Estimates from a network trained on simulations for known or invented materials (not simulated directly).

[an ML model of the study of adsorption in HSE06 (starting from r2SCAN's structures)] MnIn9Co5Pd5 (P-6), (11-21) surface: adsorption energy E_ads of OH calculated with the HSE06 hybrid functional = -0.20 eV
[an ML model of the study of adsorption in HSE06 (starting from r2SCAN+rVV10's structures)] Pt2CuSn (Fm-3m), (110) facet: S adsorption energy (HSE06) = -0.98 eV
[an ML model of the study of adsorption in HSE06 (starting from r2SCAN's structures)] CuGa3N2S2 (P-4m2), (001) facet: S adsorption energy (HSE06) = 1.29 eV
[ML-DFT (r2SCAN)] ZrSnSe (P4/nmm), (001) facet: fluorine adsorption energy calculated with the r²SCAN functional = -0.84 eV
[ML-DFT (r2SCAN)] Cu17C15 (Pm-3m), (110) facet: hydrogen adsorption energy calculated with the r²SCAN functional = -0.84 eV
[ML-RPBE] Co5Al4Si (P4/mmm), (101) facet: RPBE ΔE_ads(*O) = -0.69 eV
[an ML model of the study of adsorption in HSE06 (starting from r2SCAN's structures)] RuNiGe (Pnma), (101) facet: O adsorption energy (HSE06) = 0.35 eV
[an ML model of the study of adsorption in HSE06 (starting from r2SCAN's structures)] Sc5Ti3N8 (R-3m), (01-15) surface: O adsorption energy (HSE06) = 0.02 eV
[ML-RPBE] CuNi (P4/mmm), (101) facet: RPBE ΔE_ads(*O) = 0.50 eV
[ML-RPBE] Mn3Pd6Sn2P (P-3m1), (11-20) surface: CO adsorption energy (RPBE) = -0.81 eV
[ML-BEEF-vdW, on RPBE's structures] Li2SrSn2Te4 (R3m), (11-20) facet: H adsorption energy (BEEF-vdW) = 0.85 eV
[ML-RPBE] Sn9Sb6TeSe2 (Cm), (132) facet: OH adsorption energy (RPBE) = 0.02 eV
[an ML model of the study of adsorption in HSE06+D4 (starting from r2SCAN's structures)] MgLu4S7 (C2/c), (20-1) facet: energy of adsorption of hydrogen from D4-corrected HSE06 = 0.99 eV
[ML-RPBE] ScHf2P2 (P4/mbm), (211) facet: CO adsorption energy (RPBE) = -2.52 eV
[an ML model of the study of adsorption in HSE06 (starting from r2SCAN's structures)] Zr3Mo6C8 (P-31m), (11-22) facet: H adsorption energy (HSE06) = -0.51 eV
[an ML model of the study of adsorption in HSE06+D4 (starting from r2SCAN+rVV10's structures)] InGaAg2Se4 (P-1), (01-1) facet: energy of adsorption of carbon from D4-corrected HSE06 = 4.80 eV